At the ML-r²SCAN+rVV10 shifted to the HSE06 gap level, Ba3LaScS6 (R-3c) shows a Abbe number of 12.